These calculated values have been blurred a little, so none is exact

At the approximate r²SCAN level, zinc hopping between interstitial positions in zircon-type HfSiO4 in I41/amd (q = +2) shows a [0 0 1] migration barrier of 0.08 eV. At the approximate HSE level, bromine hopping between interstitial positions in ZnO (q = -1) shows a three-dimensional migration energy of 0.96 eV. At the approximate r²SCAN level, sulfur hopping between interstitial positions in tetragonal SnO in P4/nmm (q = 0) shows a ΔE_m for migration in the (0 0 1) plane of 1.35 eV. At the approximate r²SCAN level, tin hopping between interstitial positions in Si (q = 0) (remark: In r2SCAN a form with the displaced host atom further from the guest, or the host further rearranged, lies up to 0.1 eV below the lowest compact form) shows a three-dimensional migration energy of 0.75 eV. At the approximate HSE level, In migration by the vacancy mechanism in C in Fd-3m (diamond-cubic, on C's site, paired with a vacancy of C, charge +1) (remark: At the highest saddle the closed shell isn't the lowest electronic state) shows a three-dimensional migration energy of 11.34 eV.